Within ML-HSE06+D3, calcium iodide (CaI$_2$) (space group P$\bar{3}$m1, No. 164) is found to have a formation energy of -1.82 eV/atom.

ZnCrTeO$_6$ (space group P$\bar{3}$1c, No. 163) was studied in ML-HSE06 hybrid DFT, where its high-frequency relative permittivity equals 4.76.

Within ML-r2SCAN meta-GGA, V$_2$CS$_2$ (space group R$\bar{3}$m, No. 166) is found to have a direction-averaged coefficient of linear thermal expansion (CLTE) at 300 K of 11.1 ppm/°C.

Within ML-r2SCAN meta-GGA, GaAlUO$_6$ (space group P4$_2$nm, No. 102) is found to have a static dielectric constant ε$_0$ of 16.8.

Within an ML model of the study of a defect (r2SCAN, against HSE06's band edges, with one trapped carrier's self-interaction removed), the Pt interstitial (Pt$_\text{i}$) in Ag$_4$CdGe$_2$S$_7$ (space group Cc, No. 9) (remark: further charges may be stable) is found to have a ΔE$_f$ of the defect at midgap under optimal growth conditions for its formation of 1.82 eV.

Rb$_3$RhO$_4$ (space group P$\bar{1}$, No. 2) was studied in ML-r2SCAN meta-GGA, where its predicted VBM–CBM gap equals 0.69 eV.

a-Zr$_{0.72}$Te$_{0.28}$O$_x$ was studied in ML-r2SCAN with HSE06's shift (remark: a learned potential made the glass; this method failed a lab check), where its predicted E$_{Tauc}$ equals 4.12 eV.

K3Sc3NpS8 (space group R-3m) was studied in ML-HSE06 hybrid DFT, where its predicted VBM–CBM gap equals 2.64 eV.

Within ML-r2SCAN+rVV10 with HSE06 band edges, P$\bar{4}$m2 InGaP$_2$(100) [zincblende (110)] with an I4mm BaSrTi$_2$O$_6$(100) [perovskite (110)] overlayer is found to have a valence-band edge of the film above that of the substrate of -3.06 eV.

Within ML-r2SCAN meta-GGA, BaCa$_2$WN$_4$ (space group Pmn2$_1$, No. 31) is found to have a CBM effective mass of 1.28 m₀.

Within ML-r2SCAN+rVV10 with HSE06 band edges, a native S interstitial (S$_\text{i}$) in C$_6$N$_2$Se$_2$S$_2$Cl$_2$ (space group P2$_1$/c, No. 14) (under the most favorable growth conditions for the defect) (remark: further charges may be stable) is found to have a defect formation enthalpy with the Fermi energy at midgap of 0.71 eV.

Within ML-r2SCAN meta-GGA, TiMoSi$_2$ (space group P4/nmm, No. 129) is found to have a plasma energy ħω_p of 3.16 eV.